# Machine-learning estimates

With ML-r2SCAN+rVV10, we obtain for Pb (111) on a Ru (0001) substrate a minimum atom–atom distance between film and substrate of 2.76 Å.
With ML-r2SCAN+SOC, we obtain for Ca2TiO4 (space group Fddd) a valence-band linear Rashba/Dresselhaus spin-splitting coefficient of 0.0000 eV Å.